Machine-learning estimates, not calculations

| Formula | Symmetry | System | Method | Result |
|---|---|---|---|---|
| quartz (SiO2) | P3221 | Li_Si-Sn_Si complex | estimated HSE06 | complex binding energy, Li_Si(0) + Sn_Si(0) → Li_Si–Sn_Si(0) 1.13 eV |
| monoclinic HfO2 | - | nearest-neighbour configuration of the Fe_i defect and substitutional Cu on the Hf site | surrogate HSE06 | binding energy of the complex formed via Cu_Hf(0) + Fe_i(+3) → Cu_Hf–Fe_i(+3) 1.92 eV |
| wurtzite GaN | P63mc | Ge at a site normally held by Ga next to Te on the N sublattice | surrogate HSE06 | binding energy associated with Ge_Ga(+1) + Te_N(+1) → Ge_Ga–Te_N(+2) -0.57 eV |
| beta-Ga2O3 | C2/m | P in place of one Ga atom paired with a P atom occupying a Ga site | ML-estimated HSE06 | binding energy with the Fermi level at the host's own trapped hole's level -0.93 eV |
| zircon, ZrSiO4 | - | nearest-neighbour pair of the Lu_Si substitutional defect and Hf at a site normally held by Zr | ML-predicted HSE06 | reaction energy gain for Hf_Zr(0) + Lu_Si(+2) → Hf_Zr–Lu_Si(+2) 0.22 eV |
| rutile SnO2 | - | Mo_Sn-O_i complex | estimated HSE06 | neutral-state association energy 1.84 eV |
| baddeleyite (ZrO2) | - | one Cr atom in an interstitial position immediately neighbouring Si occupying one Zr site | ML-HSE06 | binding energy for Si_Zr(-1) + Cr_i(0) → Si_Zr–Cr_i(-1) 1.35 eV |
| zinc-blende GaP | - | P vacancy beside Ba at a Ga site | surrogate HSE06 | binding energy (attraction positive) for Ba_Ga(+1) + v_P(+1) → Ba_Ga–v_P(+2) 2.48 eV |
| B4 ZnO | - | nearest-neighbour pair of a vacant Zn site and interstitial Ni | ML-HSE06 | binding energy for E_F pinned at mid-gap 3.4 eV |
| C | Fd-3m | interstitial H atom immediately neighbouring one B atom in place of a host C atom | surrogate HSE06 | binding energy (positive if they attract) (between neutral defects) 3.61 eV |
| rhombohedral LaAlO3 | - | W_La-Fe_i pair | estimated HSE06 | binding energy (positive if they attract) (W_La(+1) + Fe_i(+1) → W_La–Fe_i(+2)) 0.79 eV |
| zinc-blende SiC | - | complex of a S atom occupying a Si site and Se on the C site | ML-predicted HSE06 | binding energy associated with S_Si(0) + Se_C(+2) + 2 e⁻ → S_Si–Se_C(0) 1.44 eV |
| h-BN | P63/mmc | Mg occupying one B site as a nearest neighbour of a single K interstitial | ML-estimated HSE06 | binding energy of the complex formed via Mg_B(+1) + K_i(+1) → Mg_B–K_i(+2) 0.5 eV |
| alpha-Al2O3 | - | P on the Al sublattice as a nearest neighbour of the Ni-on-Al substitution | ML-predicted HSE06 | binding energy of the pair in charge state +3 -0.68 eV |
| rutile TiO2 | - | complex of a single Ni interstitial and C at a site normally held by O at nearest-neighbour separation | estimated HSE06 | energy lowering upon pairing, C_O(-1) + Ni_i(+1) → C_O–Ni_i(0) 0.72 eV |
| zinc-blende SiGe | - | Al_Ge-Pt_Ge pair, an ordered alloy | ML-predicted HSE06 | charge-conserving binding energy for Al_Ge(-1) + Pt_Ge(+1) → Al_Ge–Pt_Ge(0) 0.39 eV |
| molybdenite (MoS2) | P63/mmc | N on S's site next to interstitial O | ML-HSE06 | binding energy (attraction positive) for N_S(-1) + O_i(0) → N_S–O_i(-1) 0.48 eV |
| silicon | - | Ag on Si's site next to S on Si's site | ML-predicted HSE06 | neutral binding energy 2.43 eV |
| HfZrO4 | Pc | interstitial Hf atom immediately neighbouring a single Ta atom replacing Zr, an ordered alloy | ML-HSE06 | neutral binding energy 1.03 eV |
| hexagonal La2O3 | P-3m1 | complex of an extra, interstitial Li atom and an extra, interstitial N atom | estimated HSE06 | charge-conserving binding energy for Li_i(+1) + N_i(+3) → Li_i–N_i(+4) 0 eV |
| sphalerite ZnSe | - | nearest-neighbor pair of a Zn vacancy and La on the Zn site | ML-predicted HSE06 | binding energy of the complex formed via La_Zn(+1) + v_Zn(-2) → La_Zn–v_Zn(-1) 1.04 eV |
| bixbyite In2O3 | - | In monovacancy and Si at a site normally held by O side by side | surrogate HSE06 | pair binding energy (Si_O(+5) + v_In(0) → Si_O–v_In(+5)) 6.93 eV |
| orthorhombic Si2N2O | - | Cu at an interstitial site adjacent to Nb substituting for Si | ML-HSE06 | reaction energy gain for Nb_Si(0) + Cu_i(+1) → Nb_Si–Cu_i(+1) 0.56 eV |
| germanium | - | O substituting for Ge next to a K interstitial | surrogate HSE06 | charge-neutral pair binding energy 1.34 eV |